Compound, Symmetry, Case, Theory, Result
In2MgTe3S, P1, -, ML-r2SCAN+rVV10 and r2SCAN, IIR of the strongest band 330 km/mol
Sn2Cr3S2, P-31m, -, ML-DFT-r2SCAN, universal elastic anisotropy index 0.32
Bi2AlNb6, P-62m, -, ML-DFT-r2SCAN, predicted electronic band gap Eg with SOC included 0.00 eV
NiCrLaP2, I-4m2, -, ML-DFT-r2SCAN, imaginary part of the interband dielectric function at 2 eV 15.4
Nb5Dy2La3Ge5Se25, C2, -, ML-r2SCAN+rVV10, ρ 5.90 g cm⁻³
K4GeAs4S12(11-1) surface, C2/c, from the bulk band edges, ML-r2SCAN+rVV10, EA 3.05 eV
LaAuCuSn2, I-4m2, -, ML-DFT-r2SCAN, imaginary part of the interband dielectric function at 3 eV 13.7
Nb4Fe3(001) surface, I4/mmm, -, ML-DFT-r2SCAN, isotropic surface stress f (tensile positive) 1.94 N/m
Li2Fe2CoS2O8F5, P-1, -, ML-r2SCAN+U+rVV10, mean-field ordering temperature 31 K
Rb2SiAs2, P21/m, -, ML-r2SCAN+rVV10, maximum phonon frequency 441 cm^-1
PdNi6Al18Sr7, P4/nmm, -, ML-r2SCAN+rVV10, imaginary part of the interband dielectric function at 1.25 eV 23.7
ScYS2O9, P63/m, -, ML-DFT-r2SCAN, electron polaron binding energy 385 meV